Surrogate-model predictions for real and hypothetical materials (not first-principles results)

| crystal | symmetry | case | theory | remark | result |
|---|---|---|---|---|---|
| InP3Au15 | C2/m | - | ML-r2SCAN | - | density 15 g/cm³ |
| Sn$_5$H$_3$Cl$_3$OS | C2/c | - | ML-r²SCAN+rVV10 | - | predicted least direct gap 2.1 eV |
| YTa3Cu2Mo3S12 | Pmna | at 300 K | ML-r2SCAN | - | isochoric heat capacity 2.0 MJ/(m³ K) |
| Al$_2$Zn$_5$ | R-3m | - | ML-r2SCAN | - | interband ε2 (1 eV) 60 |
| Sc$_2$Pt$_5$BeB$_2$ | P4/mbm | - | ML-r2SCAN | - | interband ε2 (0.5 eV) 47 |
| Ti$_3$Mn$_2$Al$_3$Ni$_6$PW | C2 | - | ML-r2SCAN | - | reflectance (650 nm) 53 % |
| Sr$_2$CuF$_6$ | Cmce | - | ML-r²SCAN shifted to the HSE06 gap | - | predicted onset above band gap 0.81 eV |
| HfTaGaC | P4mm | - | ML-r2SCAN | - | transverse sound speed 3.0 km/s |
| MgAl2SiO6 | C2/c | - | ML-r2SCAN | - | minimum lattice thermal conductivity 1.7 W/(m K) |
| Cs$_2$ReBr$_5$Cl | I4mm | - | ML-r²SCAN+rVV10 shifted to the HSE06 gap | - | refractive index at 589 nm (along c) 2.0 |
| La$_3$Mg$_2$Ag$_3$Sn | Amm2 | - | ML-r2SCAN | - | reflectance (450 nm) 52 % |
| Ti$_2$BiF$_2$ | P-3m1 | - | ML-r²SCAN+U+rVV10 | - | volume 17 Å³ per atom |
| Cu2MgSiTe3Se | Cm, monoclinic | - | ML-DD-r²SCANH | - | excess of the least direct gap over the band gap by DD-r2SCANH 0.02 eV |
| Sr$_2$MnO$_2$I$_2$ | I4/mmm | - | ML-r²SCAN+U+rVV10 | - | magnetic moment 0.00 μB per atom |
| Zn$_2$Cd$_3$FeSe$_4$S$_2$ | C2 | 300 K | ML-r2SCAN | - | four phonon percent of heat carrying phonons scattering 19 |
| BaNiGa | C2/m | - | ML-r2SCAN | - | colour CIELAB (L*) 74 |
| BaMgAsF | P4/nmm | Pt$_\text{Ba}$ | ML-HSE06 | further charges may be stable | transition level below conduction band (0/-1) 1.2 eV |
| YIr$_4$Ru$_5$ | P4/mbm | - | ML-r2SCAN | - | elastic constant (C66) 144 GPa |
| Sr-terminated SrHfO$_3$(101) (orthorhombic perovskite type)–La(111) interface | - | - | ML-r²SCAN+rVV10 | - | spacing 2.8 Å |
| RaMnSbI | P4/nmm | - | ML-r²SCAN+rVV10 | - | distance to the next conduction band of its spin 0.0 eV |
| BiPtTe | P-3m1 | - | ML-r2SCAN | - | states at Fermi level with spin-orbit coupling 0.42 per eV per atom |
| PbNbO3F | P21/c | - | ML-r²SCAN+rVV10 shifted to the HSE06 gap | - | refractive index at 589 nm 2.2 |
| SbBiO$_3$ | C2/c | 300 K | ML-r2SCAN | - | median lifetime (heat carriers) 7 ps |
| pyrochlore Nd$_2$Ce$_2$O$_7$ | - | - | ML-r²SCAN, of the electrons alone, at long wavelengths | - | birefringence 0.00 |